A fitted model's guesses for known or invented materials (not simulated directly)

According to ML-HSE06 hybrid DFT, Li₂BeGe in Fm-3m has an estimated band gap of 0.00 eV.
At the ML-r2SCAN meta-GGA level, SnLiP in P4/nmm shows a bulk modulus of 38.1 GPa.
At the ML-r2SCAN+U level, BaMn(SO₄)₂ in P-1 (remark: without LO-TO splitting) shows a top optical phonon of 1195 cm-1.
At the ML-r2SCAN meta-GGA level, CoIn₂ in P4/mmm shows a shear modulus of 50 GPa.
According to ML-r2SCAN+rVV10, amorphous Sr52Si29Mo19 oxide (remark: a learned potential made the glass) has a density of 4.26 g/cm³.
At the ML-r2SCAN meta-GGA level, Sc4Ge3O12 in R-3 shows a bulk modulus of 218 GPa.
According to ML-r2SCAN meta-GGA, the (001) face of Zr₄SnC₂ in C2/m has a work function of 3.84 eV.
At the ML-r2SCAN+rVV10 level, the (01-13) surface of W2MoSe4S2 in P3m1 shows an ionization energy of 5.11 eV.
At the ML-r2SCAN with HSE06 band edges level, lanthanum on the calcium site (La(Ca)) in CaGa₂O₄ in Pna2₁ (under the most favorable growth conditions for the defect) (remark: further charges may be stable) shows a formation energy with Fermi level in mid gap of -1.20 eV.
According to ML-r2SCAN meta-GGA, Tl and Y on each other's sites in Y₃Tl in Pm-3m (charge: 0) has an energy to exchange two nearby atoms of 1.66 eV.
At the ML-DD-RSH-CAM level, nitrogen on the fluorine site (N(F)) in SbF₃ in Pnma (remark: further charges may be stable) shows a transition level above valence band (0/-1) of 3.12 eV.
At the ML-r2SCAN+rVV10 level, (Al₀.₉₁La₀.₀₉)₂O₃ glass (remark: a learned potential made the glass) shows a density of 3.56 g/cm³.
According to ML-r2SCAN+rVV10, Si₃S₅ in P-1 has a mean electron mass of 1.16 m_e.
According to ML-HSE06 hybrid DFT, BaPO₃F in P2₁/c has an electronic permittivity of 2.52.
At the ML-r2SCAN+rVV10 level, Mn₂IrS₆ in Cmmm shows a plasma frequency of 1.62 eV.
According to an ML model of a dielectric-dependent hybrid + spin-orbit coupling, the interface of BaSn₀.₂₅Ti₀.₇₅O₃ with SrSnO₃ grown on SrTiO₃(001) (remark: this method failed a lab check) has a hole barrier from the first layer into the second of 0.75 eV.